Surrogate-model predictions

Calculations on a rhombohedral Ga7Te10(01-12)/rhombohedral CuAlO2(11-20) stack with ML-predicted r2SCAN+rVV10 yield a work of separation of 0.64 J/m². With ML-predicted r2SCAN+rVV10, we obtain for an orthorhombic Ta5B6(010)/trigonal SnS2(0001) stack (remark: this method failed a lab check: work of separation) a work of separation of 1.97 J/m².